ML-r²SCAN + spin-orbit coupling gives Ba<sub>6</sub>SbN<sub>2</sub>Cl<sub>3</sub> [#12] a valence spin splitting coefficient α of 0.0000 eV Å.